HfO1.71N0.19/single-layer WSe2 heterojunction; ML-r2SCAN with hybrid band edges (remark: a learned potential made the glass; this method failed a lab check); conduction-band edge of the insulator above that of the semiconductor: 1.47 eV
Ti2Te3S (space group No. 6), (001) slab; ML-DFT (PBEsol); vacuum work function: 5.06 eV